Values estimated by a neural network (not calculations).

| formula | symmetry | case | theory | remark | result |
|---|---|---|---|---|---|
| Zr2NiAs | P21/m | - | ML-r2SCAN | - | E$_f$ -0.93 eV/atom |
| La3Pt2AgGa3 | P4/mmm | - | ML-r2SCAN | - | E$_f$ -0.87 eV/atom |
| Ca1 Ge1 O5 Si1 | C2/c, monoclinic | Sn$_{Ge}$ defect, under the most favorable growth conditions for the defect | ML-r2SCAN with HSE06 band edges | further charges may be stable | formation energy (E$_F$ = E$_g$/2) 0.30 eV |
| VPt$_2$ contact on GaAs(001) | - | - | ML-r2SCAN | - | interfacial energy γ 0.90 J m⁻² |
| In$_{0.3125}$Ga$_{0.6875}$As$_{0.75}$Sb$_{0.25}$/In$_{0.25}$Al$_{0.75}$As$_{0.125}$P$_{0.875}$ heterostructure, strained to InP (001) | - | - | ML-HSE06+SOC | this method failed a lab check | VBM of In$_{0.3125}$Ga$_{0.6875}$As$_{0.75}$Sb$_{0.25}$ relative to In$_{0.25}$Al$_{0.75}$As$_{0.125}$P$_{0.875}$ 0.80 eV |
| tin | P6$_3$/mmc, hexagonal | dilute Sc solute | ML-r2SCAN | - | dissolution energy from the elemental solute -0.06 eV |
| glassy Al$_2$O$_3$-SiO$_2$-TiO$_2$-B$_2$O$_3$ (32.3 mol% TiO$_2$, 19.4 mol% Al$_2$O$_3$ and 9.7 mol% B$_2$O$_3$, balance SiO$_2$) | - | - | ML-r2SCAN+rVV10 | a learned potential made the glass | formation energy -3.03 eV/atom |
| glassy Ge$_{78}$Si$_{22}$ | - | - | ML-r2SCAN+rVV10 | a learned potential made the glass | formation energy 0.19 eV/atom |
| YIr on AlSb(001) | - | - | ML-r2SCAN | - | interfacial energy γ -0.05 J m⁻² |
| YVO$_4$(110) covered by RuSb$_2$(010) | - | - | ML-r2SCAN+rVV10 with HSE06 band edges | - | VBM of RuSb$_2$ relative to YVO$_4$ 3.36 eV |
| C$_{18}$H$_{32}$RaN$_6$O$_8$ | P2$_1$, monoclinic | - | ML-r2SCAN+rVV10 | - | conduction-band effective mass 11.1 m_e |
| In$_{0.3125}$Ga$_{0.6875}$As$_{0.3125}$Sb$_{0.6875}$/InPSb (Sb content 37.5%) heterostructure, strained to GaSb (001) | - | - | ML-HSE06+SOC | this method failed a lab check | CBM of InP$_{0.625}$Sb$_{0.375}$ relative to In$_{0.3125}$Ga$_{0.6875}$As$_{0.3125}$Sb$_{0.6875}$ -0.06 eV |
| Cs1 Te3 Y1 Zn1 | Cmcm, orthorhombic | - | ML-HSE06 | - | high-frequency dielectric constant 5.87 |
| P4/mmm BaNb4O6(001) on R-3m RbYS2(0001) | - | - | ML-r2SCAN+rVV10 | this method failed a lab check | interface separation energy 0.32 J m⁻² |
| Ba1 Pb1 Pd2 S4 | P3$_1$21, trigonal | - | ML-r2SCAN | - | conduction-band effective mass 0.72 m_e |
| Ca1 O18 Sc6 Sr6 Zr1 | R$\bar{3}$, rhombohedral | - | ML-r2SCAN | without LO-TO splitting | maximum zone-center phonon frequency (no LO-TO splitting) 728 cm-1 |